ML estimates.

Pt6As5 in P2_1/m, no. 11, interchange of one Pt atom and one As atom, charge: 0
functional: ML-r2SCAN
antisite pair formation energy (nearby sites): 1.83 eV

Ho2OCl3 in C2/m, no. 12, interchange of one Cl atom and one Ho atom, charge: 0
functional: ML-r2SCAN
antisite pair formation energy (nearby sites): 5.09 eV

HfAu2 in P63/mmc, Au and Hf on each other's sites, charge: 0
functional: ML-r2SCAN
antisite pair formation energy (nearby sites): 1.73 eV

NdRh3Si2 in P6/mmm, Rh and Si on each other's sites, charge: 0
functional: ML-r2SCAN
antisite pair formation energy (nearby sites): 2.94 eV

CoFeP in P-62m, no. 189, interchange of one Fe atom and one P atom, charge: 0
functional: ML-r2SCAN
antisite pair formation energy (nearby sites): 2.75 eV

Nb2Al in P42/mnm, Al and Nb on each other's sites, charge: 0
functional: ML-r2SCAN
antisite pair formation energy (nearby sites): 1.38 eV

SnPd8Sb2 in C2/m, no. 12, interchange of one Sb atom and one Sn atom, charge: 0
functional: ML-r2SCAN
antisite pair formation energy (nearby sites): 0.19 eV

ordered Cd0.6Hg0.4Te in P2/m, no. 10, interchange of one Cd atom and one Te atom, charge: 0
functional: ML-r2SCAN+rVV10
antisite pair formation energy (nearby sites): 2.37 eV

In2SrBa2O6 in I4/mmm, no. 139, interchange of one Sr atom and one In atom, charge: 0
functional: ML-r2SCAN
antisite pair formation energy (nearby sites): 1.70 eV

CdSiAg2Te4WS2 in Cc, no. 9, interchange of one Ag atom and one Cd atom, charge: 0
functional: ML-r2SCAN+rVV10
antisite pair formation energy (nearby sites): 0.07 eV

Au3Sr6Ge in P2_1/m, no. 11, interchange of one Au atom and one Ge atom, charge: 0
functional: ML-r2SCAN
antisite pair formation energy (nearby sites): 0.12 eV

Cr5KS8 in C2/m, no. 12, interchange of one Cr atom and one S atom, charge: 0
functional: ML-r2SCAN
antisite pair formation energy (nearby sites): 6.82 eV

CoLa3 in P6_3/mmc, no. 194, interchange of one Co atom and one La atom, charge: 0
functional: ML-r2SCAN
antisite pair formation energy (nearby sites): 3.17 eV

Ti2Fe3 in P4/nmm, Fe and Ti on each other's sites, charge: 0
functional: ML-r2SCAN
antisite pair formation energy (nearby sites): 0.41 eV

ZnTi in P4/mmm, no. 123, interchange of one Zn atom and one Ti atom, charge: 0
functional: ML-r2SCAN
antisite pair formation energy (nearby sites): 1.44 eV

ZrFe3 in Pm-3m, Fe and Zr on each other's sites, charge: 0
functional: ML-r2SCAN
antisite pair formation energy (nearby sites): 0.78 eV